Properties predicted by machine learning

Crystal & Functional & Interface energy [J/m²] \\
\hline
CrB on GaAs (110) & ML-r²SCAN & 2.19 \\
TiTe on ZnTe (001) & ML-r²SCAN & 0.27 \\
Co$_{2}$Si on GaP (110) & ML-r²SCAN & 1.41 \\
TaCr$_{2}$ on InAlP$_{2}$ (001) & ML-r²SCAN & 0.61 \\
Mg$_{2}$Au on CdSe (0001) & ML-r²SCAN & -0.46 \\
TaV$_{2}$ on AlGaN$_{2}$ (10-10) & ML-r²SCAN & 0.58 \\
IrSn2 on InGaAs2(001) & ML-r²SCAN & 0.92 \\
VCoSi on Si (111), with Mo segregated at the interface & ML-r²SCAN & 1.17 \\
NiSi on O-terminated diamond (111) & ML-r²SCAN & -4.05 \\
TiB$_{2}$ on Si (111), with P segregated at the interface & ML-r²SCAN & 1.80 \\
ZrMo$_{2}$ on ZnO (0001) & ML-r²SCAN & -4.18 \\
Pd$_{2}$Ge on InGaP$_{2}$ (001) & ML-r²SCAN & 0.78 \\